Within ML-r²SCAN+rVV10, Im-3m Na(110) on R3m InSe(0001) is found to have a minimum interfacial distance of 2.83 Å. the hafnium disulfide (0001) [P-3m1]/Sr3Sn2O7(100) [Cmcm] interface, fit 2 was studied in ML-r²SCAN+rVV10, where its minimum interfacial distance equals 3.15 Å. the LaCu2(10-10) [P6/mmm]/titanium disilicide (010) [Fddd] interface was studied in ML-r²SCAN+rVV10, where its minimum interfacial distance equals 2.25 Å. the strontium metaniobate (011) [P2_1/c]/Si2CN4(100) [Aea2] interface was studied in ML-r²SCAN+rVV10, where its minimum interfacial distance equals 1.66 Å. Pm-3m SrTiO3(110) on C2/m Nb2Se(001) was studied in ML-r²SCAN+rVV10, where its minimum interfacial distance equals 2.02 Å. Within ML-r²SCAN+rVV10, the zinc metatitanate (0001) [R-3]/actinium(100) [Fm-3m] interface is found to have a minimum interfacial distance of 2.49 Å. Within ML-r²SCAN+rVV10, the molybdenum dioxide (10-1) [P2_1/c]/indium bismuthide (102) [P4/nmm] interface is found to have a minimum interfacial distance of 2.26 Å. the iridium(111) [Fm-3m]/titanium digermanide (111) [Fddd] interface was studied in ML-r²SCAN+rVV10, where its minimum interfacial distance equals 2.38 Å. I4/mcm Mo2B(001) on P41212 SiO2(101) was studied in ML-r²SCAN+rVV10, where its minimum interfacial distance equals 2.11 Å. the potassium zinc fluoride (100) [Pm-3m]/germanium nitride (10-10) [P31c] interface was studied in ML-r²SCAN+rVV10, where its minimum interfacial distance equals 1.78 Å. P63/mmc Ti3AlC2(0001) on C2/m AlNbO4(20-1), fit 2 was studied in ML-r²SCAN+rVV10, where its minimum interfacial distance equals 2.03 Å. the indium(001) [I4/mmm]/copper gallium diselenide (110) [I-42d] interface was studied in ML-r²SCAN+rVV10, where its minimum interfacial distance equals 2.66 Å. the holmium oxide (100) [Ia-3]/magnesium stannide (110) [Fm-3m] interface was studied in ML-r²SCAN+rVV10, where its minimum interfacial distance equals 1.92 Å. the InGaO3(11-20) [P6_3/mmc]/calcium manganite (001) [Pnma] interface was studied in ML-r²SCAN+rVV10, where its minimum interfacial distance equals 1.92 Å. Within ML-r²SCAN+rVV10, the SrPd5(0001) [P6/mmm]/pentavanadium trisilicide (101) [I4/mcm] interface, fit 2 is found to have a minimum interfacial distance of 2.30 Å. P-3m1 La2O3(0001) on P21/c NdCuS2(001) was studied in ML-r²SCAN+rVV10, where its minimum interfacial distance equals 2.18 Å. the Mg3P2O8(011) [P2_1/c]/aluminum nitride (10-10) [P6_3mc] interface, fit 4 was studied in ML-r²SCAN+rVV10, where its minimum interfacial distance equals 1.84 Å. Within ML-r²SCAN+rVV10, the copper zinc silicon sulfide (010) [Pmn2_1]/zirconia(101) [P4_2/nmc] interface, fit 2 is found to have a minimum interfacial distance of 2.03 Å. Within ML-r²SCAN+rVV10, the tantalum dioxide (110) [P4_2/mnm]/BaCu2O2(100) [I4_1/amd] interface is found to have a minimum interfacial distance of 1.85 Å. Within ML-r²SCAN+rVV10, the Rb2PtS2(001) [Immm]/gallium(II) sulfide (0001) [P6_3/mmc] interface is found to have a minimum interfacial distance of 3.38 Å. Within ML-r²SCAN+rVV10, the cesium auride (110) [Pm-3m]/YPd3(111) [Pm-3m] interface is found to have a minimum interfacial distance of 2.71 Å. the arsenic(0001) [R-3m]/Hf3AlN(010) [Cmcm] interface was studied in ML-r²SCAN+rVV10, where its minimum interfacial distance equals 2.57 Å. Within ML-r²SCAN+rVV10, the TbZn(110) [Pm-3m]/lead titanate (100) [Pm-3m] interface, fit 2 is found to have a minimum interfacial distance of 2.23 Å. Within ML-r²SCAN+rVV10, the Co2FeAl(100) [Fm-3m]/K2MgH4(001) [I4/mmm] interface, fit 2 is found to have a minimum interfacial distance of 1.77 Å.